Estimates, from a fitted model

ML-estimated forbidden gap [electron-volts]:
Cs2HgSe1.4S0.6: 2.9
RhLuSe3: 0.65
Al0.86In0.14P: 2.4
RuS1.72O0.25: 1.3
ZnS0.8O0.2: 3.1
HC0.9Ru0.1O2: 3.0
TmO2C2: 3.7
SrTi0.61Zr0.39O3: 3.3